Surrogate-model predictions

{"formula": "3C-SiC", "case": "Ca_Si-F_Si complex", "xc": "ML-HSE06", "binding energy (positive if they attract) (Ca_Si(-2) + F_Si(+1) → Ca_Si–F_Si(-1)) [eV]": 2.29}
{"formula": "zinc-blende GaAs", "case": "Mo_Ga substitutional defect as a nearest neighbour of S occupying one As site", "xc": "ML-HSE06", "binding energy at E_F = the valence band's top [eV]": -0.34}
{"formula": "β-Ga2O3", "case": "Ca_Ga-Sr_Ga pair", "xc": "surrogate HSE06", "pair binding energy at total charge -1 [eV]": 0.24}
{"formula": "hexagonal GaN", "case": "Ti_Ga-Cr_i pair", "xc": "ML-predicted HSE06", "binding energy (positive if they attract) (Fermi level at mid-gap) [eV]": -0.21}
{"formula": "monoclinic HfO2", "case": "1NN complex of the Zr_Hf substitutional defect with Si occupying one O site", "xc": "ML-estimated HSE06", "fixed-charge binding energy (q = -1) [eV]": 0.16}
{"formula": "c-Si", "case": "complex of Al substituting for Si and Au substituting for Si at nearest-neighbour separation", "xc": "ML-HSE06", "binding energy of the +1 complex [eV]": 1.27}
{"formula": "corundum (Al2O3)", "case": "nearest-neighbor pair of Ge on the Al site and As replacing an O atom", "xc": "ML-HSE06", "Fermi-level-dependent binding energy at the conduction band's bottom [eV]": -0.07}
{"formula": "fluorite CaF2", "case": "Ge_Ca-Zn_Ca pair", "xc": "ML-predicted HSE06", "fixed-charge binding energy for Ge_Ca(-2) + Zn_Ca(0) → Ge_Ca–Zn_Ca(-2) [eV]": 0.78}